Approximate values: calculated results with some random noise added.

In this work, the association energy for Si_Y²⁺ + O_i⁺ ⇌ (Si_Y-O_i)³⁺ (> 0 is attractive) for a complex of an O interstitial and Y-site Si in cubic yttrium oxide (Ia-3, no. 206) (remark: the host may rearrange around Si_Y–O_i(+3)) at the approximate r²SCAN level is 0.3 eV.
The approximate HSE number for the metastable trap level Et − Ev (3-/4-) of Mg on Hf's site next to Sr on Hf's site in monoclinic HfO2 (P21/c) (remark: Mg_Hf–Sr_Hf(-4) may not be converged) is 2.70 eV.
Next is interstitial Pd (Pd_i) diffusion in monoclinic hafnium oxide (P2_1/c, no. 14, q=+2), where approximate HSE puts the migration barrier in the (1 0 0) plane at 3.82 eV.
Based on approximate r²SCAN, the Em along [0 0 1] for Al migration by the interstitial mechanism in HfO2 (Pca21, polar orthorhombic, charge +3) (remark: 1 of the search's elastic bands or relaxations gave no result, which could hide a lower path) is estimated at about 1.58 eV.
The approximate HSE value of the interfacial segregation energy relative to bulk In0.5Ga0.5P for Mg in place of Al, Ga or In at the interface of In0.5Al0.5P on In0.5Ga0.5P(001) (1.55×10¹⁴ per cm²) is about 0.0 eV.
For a system consisting of interstitial Au (Au_i) diffusion in diamond-cubic carbon (Fd-3m, no. 227, q=-1), the approximate HSE barrier to long-range migration in three dimensions is 7.2 eV.
Using approximate r2SCAN+rVV10 with HSE06 band edges, we find that the valence band discontinuity ΔEv (positive if higher in PdSe2) for a MoSeTe/PdSe2 van der Waals heterostructure (remark: this method failed a lab check: barrier for holes) is about -0.9 eV.
The approximate dielectric-dependent hybrid with spin–orbit coupling value of the valence band discontinuity ΔEv (positive if higher in CaSnO3) for CaSnO3/SrHf0.5Ti0.5O3 on SrHf0.5Ti0.5O3(001) is -0.5 eV.
